Calculated results with some random noise added

Q: What does approximate HSE give for the Y_{Ti}–F_{O} complex in anatase (TiO2)?
A: The Eb (energy cost of separating the pair) for F_{O}• + Y_{Ti}′ → (F_{O}-Y_{Ti})× is 0.88 eV.

Q: What does approximate HSE give for migration of the S_{C}–V_{C} pair in C in Fd-3m (diamond-cubic, charge state 0) (remark: The program warned of excitonic_instability at the lowest form or on the highest hop, so an electronic state may not be the lowest)?
A: The migration barrier in all three dimensions is 8.21 eV.

Q: What does approximate HSE give for B migration by the interstitial mechanism in InGaZnO4 in P2/m (ordered crystalline, charge +3)?
A: The [0 1 0] migration barrier is 1.45 eV.

Q: What does approximate HSE give for interstitial Mn (Mn_{i}) diffusion in GaN (charge state +2, unpaired electrons: 5)?
A: The Em in the (0 0 1) plane is 1.41 eV.

Task: estimate the approximate r²SCAN result for interstitial Au (Au_{i}) diffusion in BAs in F-43m (zinc-blende, charge state -1).
Answer: Em in the (1 1 -1) plane 1.89 eV

Q: What does approximate HSE give for a Nb_{Hf} center in monoclinic HfO2?
A: The (-1/0) acceptor level below the conduction band is 0.9 eV.

Task: estimate the approximate HSE result for the N_{Se}–Li_{Zn} complex in ZnSe.
Answer: Eb (energy cost of separating the pair) for EF at midgap -0.36 eV

Q: What does approximate HSE give for the V_{Te}–V_{Te} complex in CdTe?
A: The (0/+2) transition level above the valence band is 1.43 eV.